## Au4In2Ag3 (C2/m)
ML-r2SCAN+rVV10 results
SOC-corrected formation energy: -0.10 eV atom⁻¹

## WTaPt6 (#123)
ML-DFT-r2SCAN results
SOC-corrected formation energy: -0.43 eV atom⁻¹

## Nb5Re5Au2 (Amm2)
ML-DFT-r2SCAN results
SOC-corrected formation energy: -0.16 eV atom⁻¹

## Rb14NpCo3O15 (#12)
ML-DFT-r2SCAN results
SOC-corrected formation energy: -1.71 eV atom⁻¹